None of the values below was calculated or measured; each is a machine-learned estimate of what the named method would yield. Some random noise has been added.

Within ML-predicted r²SCAN, the relaxed separation work (lower of the values for leaving the impurity on the film or on the substrate) for a film of Re(0001) on wurtzite-type AlN(11-20) with 7.5e14 atoms/cm² of oxygen at the interface (remark: not checked against measurements) comes to 1.07 J m⁻².
Using ML-predicted r2SCAN+rVV10, we find that the relaxed adhesion energy (work per area to split the interface, minimized over which surface keeps the impurity) for an overlayer of Co(0001) on Ti-terminated Mn5Si3-type Ti5Si3(0001) with nitrogen at an areal density of 4.2 nm^-2 at the buried interface (remark: this method has passed no lab check, and failed one on pairs that react) is 2.8 J m⁻².
The separation energy per unit area (after relaxation, impurity kept on the side that minimizes the energy) that ML-predicted r2SCAN+rVV10 assigns to Pd(001) on ZrO2(110) (polar orthorhombic hafnia type) with 0.62 ML of oxygen where the two meet (remark: this method failed a lab check: a work of adhesion's change between two substrates) is 1.37 J m⁻².
The ML-predicted r2SCAN+rVV10 result for the work of separation after relaxation of the Ta(110)/Ti-terminated Mn5Si3-type Ti5Si3(0001) interface with nitrogen at 3/4 monolayer coverage (remark: this method has passed no lab check, and failed one on pairs that react) is 3.4 J m⁻².
ML-predicted r2SCAN+rVV10 predicts the interfacial work of separation for Sn(100) on Fe2P-type Pd2Si(11-21) with nitrogen at a dose of 1.2e15 cm^-2 trapped beneath the film (remark: this method has passed no lab check, and failed one on pairs that react) to be 1.1 J m⁻².
The ML-predicted r²SCAN data give the interfacial work of separation for a layer of Co(0001) on a substrate of monoclinic tungsten trioxide-type WO3(001) with oxygen at a dose of 1.3e15 cm^-2 sandwiched between them (remark: not checked against measurements) as about 0.1 J m⁻².
For Cd(0001) deposited over sulfur at a coverage of 0.40 ML on rock salt-type CaO(110) (remark: this method failed a lab check: a work of adhesion's change between two substrates), ML-predicted r2SCAN+rVV10 gives the relaxed work of adhesion as about 1.1 J m⁻².
